* LiBC2O4F2·2H2O (P2_1/c): ML-r²SCAN+rVV10 bulk elastic modulus 22.0 GPa
* Au3InPd2 (Amm2): ML-DFT-r2SCAN modulus of rigidity 33.2 GPa
* Ca4SiTe2 (C2/c), at 300 K: ML-r²SCAN+rVV10 lattice thermal conductivity κl in the absence of isotopic disorder 1.53 W/m·K
* AgTaO3 (silver tantalate) (R-3), neutral silver vacancy defect, Ag-rich: ML-DFT-r2SCAN formation energy 1.07 eV
* In0.375Al0.375Ga0.25N/AlGaN (43.75% Al) interface, (10−10) orientation, at the in-plane lattice constant of Al0.1875Ga0.8125N: ML-HSE06 + spin-orbit coupling (remark: this method failed a lab check) CBO (Al0.4375Ga0.5625N − In0.375Al0.375Ga0.25N) 1.02 eV
* GaAs (gallium arsenide) (F-43m), iron substitutional on gallium, in the growth limit that most favours this defect: ML-r²SCAN with HSE06 band edges (remark: further charges may be stable) formation energy with the Fermi level at midgap 0.92 eV
* ScMn4N5 (Immm): ML-DFT-r2SCAN bulk elastic modulus 198 GPa
* a-Al0.61Hf0.39O0.919N0.517: ML-DFT-r2SCAN (remark: a learned potential made the glass) zero-frequency dielectric constant 14.5
* NiMgSc (130) (Cmcm): ML-DFT-r2SCAN electron work function 3.64 eV
* Al2Ag2Se3S (Pmn2_1): ML-HSEsol εs 7.8
* Fm-3m Al(111) on C2/m Lu2Si2O7(010), fit 2: ML-r²SCAN+rVV10 (remark: this method failed a lab check) ideal work of separation (W_sep) 1.03 J/m^2
* Pb2Rh2Hf3 (I4/mmm): ML-DFT-r2SCAN modulus of rigidity 22.2 GPa
* Li6MgAl2 (Pnna): ML-DFT-r2SCAN formation energy -0.07 eV per atom
* CuBa4 (R-3m): ML-DFT-HSE06 estimated Eg 0.00 eV
* amorphous Ni40Si7Co26B27: ML-DFT-r2SCAN (remark: a learned potential made the glass) energy of formation ΔEf -0.13 eV per atom
* a-Ge18Te58Se24: ML-r²SCAN with HSE06's shift (remark: a learned potential made the glass; this method failed a lab check) estimated optical gap E_opt from Tauc extrapolation 0.81 eV
* Fm-3m KF(100) on Ia-3 Sc2O3(110): ML-r²SCAN+rVV10 (remark: this method failed a lab check) ideal work of separation (W_sep) 0.78 J/m^2
* Ba0.5Ca0.5Zr0.5Hf0.5O3/BaTiO3 on Ba0.5Pb0.5ZrO3(001): an ML model of a dielectric-dependent hybrid + spin-orbit coupling (remark: this method failed a lab check) CBO (BaTiO3 − Ba0.5Ca0.5Zr0.5Hf0.5O3) -2.00 eV
* a-(Al2O3)0.351(TeO2)0.365(SrO)0.284: ML-DFT-r2SCAN (remark: a learned potential made the glass) per-atom formation energy -2.66 eV per atom
* K4In3H6Pt (20-1) (Cm): ML-r²SCAN+rVV10 surface energy σ 0.34 J/m^2
* β-(Al0.375Ga0.625)2O3/β-(In0.125Ga0.875)2O3 interface, (−201) orientation, at the in-plane lattice constant of β-Al0.25In0.5Ga1.25O3: an ML model of a dielectric-dependent hybrid + spin-orbit coupling (remark: this method failed a lab check) VBO (β-Al0.75Ga1.25O3 − β-In0.25Ga1.75O3) -0.10 eV
* AlPS4 (aluminum thiophosphate) (P-42c), T/K = 300: ML-r²SCAN+rVV10 lattice thermal conductivity κl in the absence of isotopic disorder 4.7 W/m·K
* Ni3Ge (P63/mmc): ML-DFT-PBEsol formation energy -0.29 eV per atom
* a-Ge28Te50Se14S8: ML-DFT-HSE06 (remark: a learned potential made the glass) estimated band gap excluding tail states 1.48 eV